- Pb(001)/andalusite-type Al2SiO5(001) interface: ML-r²SCAN+rVV10 (remark: this method failed a lab check) ideal work of separation 0.46 J m⁻²
- VAcGe3 in P6_3/mmc: ML-r²SCAN, quasi-harmonic to first order αV/3 at 300 K (r2SCAN) 12.6 10⁻⁶/K
- TaHf2N3 in Pnma: ML-r2SCAN bulk modulus B 302 GPa
- Ga4ZnSb4S in P1: ML-r²SCAN+rVV10 formation energy -0.30 eV atom⁻¹
- Au2ZnAgBa2 in P-6m2: ML-r2SCAN shear modulus 14.7 GPa
- potassium magnesium hydride in Pnma: ML-r2SCAN ε∞ (r2SCAN) 3.18
- CuSbTiSe3 in Cmcm: ML-r2SCAN (remark: without LO-TO splitting) highest optical phonon frequency at Γ 257 cm-1
- BiCaSrSbO6 in Pc: ML-r2SCAN high-frequency relative permittivity 4.50
- C12H7ClFN3 in Cmcm: ML-r²SCAN and r²SCAN+rVV10 static k value 3.98
- I4/mmm TaNi2(001) on Pnma BaCO3(101): ML-r²SCAN+rVV10 with HSE06 band edges (remark: this method failed a lab check) electron barrier height 2.51 eV
- cadmium metasilicate in R-3, neutral vacant Cd site, Cd-rich growth conditions: ML-r2SCAN formation energy 5.37 eV
- AuSnGa5Ta2 in P-4m2: ML-r2SCAN bulk modulus B 125 GPa
- BaZrV2O8 in P-3: ML-r2SCAN electron effective mass 1.76 m_e
- Zn3CaAs8O16 in R32: ML-r2SCAN high-frequency relative permittivity 3.61
- Mg7Zn2Ni8Ge7Pt in P2/m, Ge migration by the interstitial mechanism, path: the easiest: ML-r²SCAN on a learned potential's paths Em 0.57 eV
- WSn4Ba3O10 in R-3m: ML-r²SCANh high-frequency relative permittivity 5.04